Machine-learning estimates, not calculations

A vacant Ga site paired with a single C interstitial at nearest-neighbour distance in β-Ga2O3 was studied in ML-estimated HSE06 (remark: shallow levels aren't counted), where its energy of the +2/+1 transition below the conduction band bottom equals 2.86 eV.